Estimates, from a fitted model

# ML-estimated average atomic volume [Å³]; ML-estimated bulk modulus K [GPa]; ML-estimated enthalpy of formation ΔH_f [eV/atom]
Cs2Li2GeSe4: 30.0, 18.7, -1.19
HgCs4Ba6BrNS2: 45.1, 13.4, -1.06
ScH6C2SeI3: 19.47, 11.4, -0.48
rhombohedral Ba6As9N22O2 (space group R-3): 16.46, 64, -0.36
Na18Ni3TeSe14: 24.5, 26.1, -1.00
PbOF5: 14.86, 17.8, -1.52
NaCrCl4O12: 14.97, 16.1, -0.43
AlGaBi2: 31.6, 49.2, -0.04
orthorhombic Ba3TaP3O (space group Pnma): 28.8, 43.0, -1.58
K0.18Cs2.82CdBr5: 40.1, 11.8, -1.80
tetragonal BaZnSeF (space group P4/nmm): 22.0, 52, -2.40
In0.2Bi1.8S3: 24.9, 39.6, -0.35
Al5Gd4Si6: 19.27, 85, -0.58
AlPtBr4: 29.7, 13.1, -1.00
Li6MnAg3Cl3O16: 12.11, 42.0, -1.04
Zr0.987Co0.013SeS: 23.7, 37.0, -1.63